Estimates, from a fitted model

> what's the room-temperature ML-estimated average volume per atom of Cd₃H₃PS₁₁Se₂?
20 Å³

> what's the room-temperature ML-estimated average volume per atom of tetragonal Ni₂P₂Zr (space group P4/nmm)?
13.4 Å³

> what's the room-temperature ML-estimated average volume per atom of rhombohedral Cl₆NaOs (space group R3̄)?
27 Å³

> what's the room-temperature ML-estimated average volume per atom of K₂.₇Rb₀.₃IrC₆N₆?
19.6 Å³

> what's the room-temperature ML-estimated average volume per atom of Bi₂Cl₁₄CoO₂?
27 Å³

> what's the room-temperature ML-estimated average volume per atom of FeSi₂Tm₂?
18.5 Å³

> what's the room-temperature ML-estimated average volume per atom of RbInP2S7?
25 Å³

> what's the room-temperature ML-estimated average volume per atom of Cu3Zr2Cl2O6?
14.5 Å³